Learned estimates of DFT results for real and hypothetical materials (not first-principles results):

With ML-r²SCAN+rVV10, we obtain for amorphous Si0.6Al0.4O0.84N0.64 (remark: a learned potential made the glass) an average distance between bonded atoms of 1.752 Å.
With ML-r²SCAN+rVV10, we obtain for amorphous Zn24Te76 (at.%) (remark: a learned potential made the glass) an average distance between bonded atoms of 2.715 Å.
With ML-r2SCAN, we obtain for amorphous Co44Fe27Nb15Si14 (at.%) (remark: a learned potential made the glass) an average distance between bonded atoms of 2.603 Å.
With ML-r²SCAN+rVV10, we obtain for amorphous Nb29Ge37Si11Sb23 (at.%) (remark: a learned potential made the glass) an average distance between bonded atoms of 2.648 Å.
With ML-r²SCAN+rVV10, we obtain for amorphous (Ta2O5)0.449(ZrO2)0.362(MgO)0.188 (remark: a learned potential made the glass) an average distance between bonded atoms of 2.021 Å.
Calculations on amorphous Ni23Nb15B62 (at.%) with ML-r2SCAN (remark: a learned potential made the glass) yield an average distance between bonded atoms of 2.269 Å.
With ML-r²SCAN+rVV10, we obtain for amorphous Al66Zr17Se17 oxide (remark: a learned potential made the glass) an average distance between bonded atoms of 1.883 Å.
With ML-r²SCAN+rVV10, we obtain for amorphous (Nb2O5)0.54(La2O3)0.3(Al2O3)0.16 (remark: a learned potential made the glass) an average distance between bonded atoms of 2.157 Å.